# Learned estimates of DFT results (not first-principles results)

Calculations on LaPdSbO<sub>6</sub> in P6<sub>3</sub>/m, no. 176 with ML-HSE06 yield an optical polarizability of 16.0 Å³ per formula unit. With ML-r2SCAN+rVV10 and r2SCAN, we obtain for AsOF in P21 a maximum thickness-shear electromechanical coupling coefficient k² of 9.6 %. Calculations on C<sub>6</sub>H<sub>10</sub>F<sub>4</sub>O<sub>8</sub>S<sub>2</sub>Zn in P-1, no. 2 with ML-r2SCAN+rVV10 yield a splitting between the lowest and second-lowest conduction bands of 0.11 eV. Calculations on Li<sub>2</sub>BaSiTeSe<sub>3</sub> in Cm, no. 8 with ML-r2SCAN+rVV10 yield a splitting between the lowest and second-lowest conduction bands of 1.67 eV. With ML-r²SCAN, we obtain for Zr<sub>7</sub>Ni<sub>16</sub>GeO<sub>32</sub> in C2/m, no. 12 a magnetic energy difference ΔE = E<sub>other</sub> − E<sub>FM</sub> (lowest-energy other order) of -46 meV per magnetic atom. Calculations on PbAu<sub>2</sub>O<sub>4</sub> in I4<sub>1</sub>/a, no. 88 with ML-r²SCAN yield a valence-band hole effective mass within the ab plane of 2.32 m_e. Calculations on Ta<sub>16</sub>Mn<sub>9</sub>Cr<sub>4</sub>Mo<sub>3</sub> in R3, no. 146 with ML-r²SCAN yield a CIE 1976 lightness of 81.4. Calculations on YNiGa<sub>3</sub> in I-4m2, no. 119 with ML-r²SCAN yield a dip position in the reflection spectrum of 629 nm. Calculations on La<sub>5</sub>CrSe<sub>6</sub> in C2/m, no. 12 with ML-r2SCAN+rVV10 yield a spectral reflectance R(λ) at 550 nm of 16.6 %. With ML-r²SCAN, we obtain for Al<sub>3</sub>Co<sub>3</sub>Ir<sub>15</sub>Au<sub>7</sub> in Im-3m, no. 229 a vibrational free energy F<sub>vib</sub> at T = 298 K of -32 meV/atom. With ML-r2SCAN+rVV10, we obtain for ZnCd<sub>2</sub>Se<sub>3</sub> in P3m1, no. 156 a crystallographic density D<sub>x</sub> of 5.55 g/cm^3. Calculations on Nb<sub>2</sub>TlB<sub>3</sub> in P-3m1, no. 164 with ML-r²SCAN yield a volume of 13.1 A^3/atom. Calculations on C<sub>15</sub>H<sub>11</sub>Br<sub>2</sub>N<sub>3</sub>Be in C2/c, no. 15 with ML-r2SCAN+SOC yield a spin-splitting strength α in the conduction band of 0.0000 eV Å. With ML-r²SCAN, we obtain for Ti<sub>4</sub>CrZn<sub>3</sub> in P6<sub>3</sub>mc, no. 186 a spin-orbit-corrected cohesive energy E<sub>coh</sub> of 3.46 eV/atom. Calculations on HfMgTaGa<sub>3</sub>O<sub>2</sub> in Cmcm, no. 63 with ML-r²SCAN yield an Im ε<sub>inter</sub> at ħω = 5 eV of 7.49. Calculations on Ni<sub>5</sub>Sn<sub>2</sub>BiAsPt<sub>5</sub> in Fm-3m, no. 225 with ML-r²SCAN yield a bulk modulus −V(∂P/∂V) of 178 GPa. With ML-r2SCAN+rVV10 shifted to the HSE06 gap, we obtain for TlNdS<sub>2</sub> in R-3m, no. 166 an E<sub>onset</sub> (direct absorption, α = 1/μm) of 3.19 eV. With ML-r2SCAN+rVV10, we obtain for amorphous Ge-Te-La-O (cation ratio Ge:Te:La = 70:27:3) (remark: a learned potential made the glass) a mean nearest-neighbour bond distance of 1.852 Å. With ML-r²SCAN, we obtain for AlAu<sub>3</sub> in Pm-3m, no. 221 a ΔE<sub>f</sub> with SOC of -0.20 eV/atom. With ML-r²SCAN, we obtain for Cs2Mn2CdPbF12 in R-3m a saturation magnetization of 0.295 T. With ML-r²SCAN, we obtain for Ti2ZnSn in P4/mmm a smallest intraband plasma frequency of 2.78 eV. Calculations on La2AlPt3Ga4 in P-4m2 with ML-r²SCAN yield a modulus of elasticity of 90 GPa. With ML-r²SCAN, we obtain for RaSb<sub>2</sub>Te<sub>4</sub> in I422, no. 97 an electronic band gap at the r2SCAN level without SOC of 0.72 eV. With ML-r2SCAN+U+rVV10 shifted to the HSE06 gap, we obtain for Rb<sub>3</sub>Fe<sub>2</sub>Br<sub>9</sub> in P6<sub>3</sub>/mmc, no. 194 an optical absorption coefficient for vertical transitions at a wavelength of 589 nm of 0.0 per μm. Calculations on Ce<sub>3</sub>Ta<sub>3</sub>Sb<sub>2</sub>Te<sub>2</sub>SN<sub>4</sub> in I4mm, no. 107 with ML-r²SCAN yield a predicted band gap with SOC of 0.00 eV. Calculations on Sr<sub>2</sub>ScRe<sub>2</sub>Pt<sub>3</sub>O<sub>12</sub> in Pmmm, no. 47 with ML-r²SCAN yield an atomization energy per atom of 5.68 eV/atom. Calculations on La<sub>2</sub>Pt<sub>4</sub>Ti<sub>3</sub> in I-4m2, no. 119 with ML-r²SCAN yield a width of the hyperbolic frequency range of 0.000 eV. With ML-r²SCAN, we obtain for Ce<sub>9</sub>TaSn<sub>3</sub>B<sub>2</sub>Ir<sub>2</sub> in I4/mmm, no. 139 a lowest unscreened intraband plasma energy over electric-field directions of 1.20 eV. With ML-r²SCAN, we obtain for OsSi2P4 in P21 a Poisson's ratio σ of 0.203. With ML-r²SCAN, we obtain for Mo<sub>5</sub>Ge<sub>4</sub> in I4/m, no. 87 an Im ε<sub>inter</sub> at ħω = 0.75 eV of 40.3. With ML-r2SCAN+rVV10, we obtain for copper pyrophosphate in P2<sub>1</sub>/m, no. 11 an energy spacing of the two uppermost valence bands of 0.002 eV. Calculations on Sr<sub>2</sub>AgSbTe<sub>6</sub> in P2<sub>1</sub>/c, no. 14 with ML-r2SCAN+rVV10 yield an atomization energy per atom of 3.28 eV/atom.